Estimates, from a fitted model

# ML-estimated bandgap [electron volts]; ML-estimated modulus of rigidity [GPa]; ML-estimated Debye θ [K]; ML-estimated bulk modulus B [GPa]
Na6Sn6Hg2S17: 2.55 10.7 189 22.5
Hg4Ge0.97Ti0.03S6: 1.80 17.0 170 41.2
EuMn2P1.84Sb0.16: 0.57 42.0 307 62
BiWBrSe4: 1.19 12.7 145 23.2
BaFe1.253Cd0.537Se3: 0.85 16.8 195 37.9
Ti0.7Zr0.3Se2: 0.15 22.9 227 39.4
Cs0.75K0.25NdTe2: 2.21 15.6 161 26.2
Ba2Bi2Se2.85S0.15O2: 1.34 21.9 189 40.4
AgYbP2Te0.1S5.9: 1.75 16.0 214 33.8
CdIn1.9Cu1.1Se4: 1.14 19.1 206 52
AsKO5Sb: 3.64 31.3 347 53
La3.96Sc0.04InSbS9: 2.11 26.4 265 55
RbSb2Br7: 2.79 5.9 118 12.1
Sn0.1Ge0.9Se: 1.08 17.2 213 33.6
Co3C10BrO9: 3.40 10.9 277 19.4
O4Pb2.36Sn0.64: 2.53 28.2 216 53